Estimates for ideal, clean interfaces

## Fm-3m PrH2(110) on P-3m1 MgBe2N2(10-11)
surrogate r²SCAN+rVV10 results
remark: this method failed a lab check: work of separation
interface separation energy: 0.82 J m⁻²

## trigonal Ti3O (10-10)/tetragonal CoPt (101) junction
surrogate r²SCAN+rVV10 results
interface separation energy: 4.2 J m⁻²

## orthorhombic Sb2Se3 (100)/monoclinic TaON (100) junction
surrogate r²SCAN+rVV10 results
interface separation energy: 0.34 J m⁻²

## Pna21 ZnCl2(010) on I-42d CdSnP2(101)
surrogate r²SCAN+rVV10 results
interface separation energy: 0.7 J m⁻²

## rhombohedral PdCoO2 (0001)/trigonal CaMg2Sb2 (0001) junction
surrogate r²SCAN+rVV10 results
remark: this method failed a lab check: work of separation
interface separation energy: 2.76 J m⁻²

## tetragonal BaHCl (001)/tetragonal ZnAl2Te4 (100) junction
surrogate r²SCAN+rVV10 results
interface separation energy: 0.16 J m⁻²

## Pnma IrSi(101) on Fm-3m LaTe(100)
surrogate r²SCAN+rVV10 results
interface separation energy: 1.95 J m⁻²

## orthorhombic TiGe2 (111)/orthorhombic Ni3B (001) junction
surrogate r²SCAN+rVV10 results
interface separation energy: 3.64 J m⁻²

## orthorhombic Pd3B (110)/cubic AlSb (110) junction
surrogate r²SCAN+rVV10 results
remark: this method failed a lab check: work of separation
interface separation energy: 1.95 J m⁻²

## orthorhombic BaPd (010)/cubic Mo3Ge (100) junction
surrogate r²SCAN+rVV10 results
interface separation energy: 1.74 J m⁻²

## orthorhombic TaIrTe4 (001)/cubic Li (110) junction
surrogate r²SCAN+rVV10 results
interface separation energy: 1.21 J m⁻²

## orthorhombic Sr2Nb2O7 (010)/cubic MgAl2O4 (110) junction
surrogate r²SCAN+rVV10 results
interface separation energy: 1.23 J m⁻²